Learned estimates of DFT results for known or invented materials (not calculations):

With ML-r2SCAN with HSE06 band edges, we obtain for substitutional Nb on the W site (NbW) in N4Sr3W in No. 31 (in the growth that favours it most) (remark: further charges may be stable) a formation energy with Fermi level in mid gap of 0.92 eV. Calculations on substitutional Dy on the Ca site (DyCa) in BaCaS2 in No. 141 (in the growth that favours it most) with ML-r2SCAN+rVV10 with HSE06 band edges (remark: further charges may be stable) yield a formation energy with Fermi level in mid gap of -1.27 eV. With ML-r2SCAN with HSE06 band edges, we obtain for Cd on Rh's site in K2CdRh2Se6 in Pmm2 (in the growth that favours it most) (remark: further charges may be stable) a formation energy with Fermi level in mid gap of 0.90 eV. With ML-r2SCAN with HSE06 band edges, we obtain for a Ca interstitial (Ca_{i}) in calcium metaborate(I) (in the growth that favours it most) (remark: further charges may be stable) a formation energy with Fermi level in mid gap of 3.03 eV. With an ML model of the study of a defect (r2SCAN, against HSE06's band edges), we obtain for substitutional Ir on the P site (IrP) in Ba3P2 in No. 12 (remark: further charges may be stable) a defect's formation energy in mid-gap, under the growth that favours it of 1.88 eV. With an ML model of the study of a defect (r2SCAN, against HSE06's band edges), we obtain for substitutional Co on the Sn site (CoSn) in N4SiSnZn2 in No. 31 (remark: further charges may be stable) a defect's formation energy in mid-gap, under the growth that favours it of 2.39 eV. Calculations on substitutional F on the O site (FO) in Al4O7Se in No. 31 with an ML model of the study of a defect (r2SCAN, against HSE06's band edges, with one trapped carrier's self-interaction removed) (remark: further charges may be stable) yield a defect's formation energy in mid-gap, under the growth that favours it of 1.17 eV. Calculations on a vacancy on the Se sublattice (VSe) in MoSe6W2 in No. 187 (in the growth that favours it most) with ML-r2SCAN+rVV10 with HSE06 band edges (remark: further charges may be stable) yield a formation energy with Fermi level in mid gap of 2.20 eV.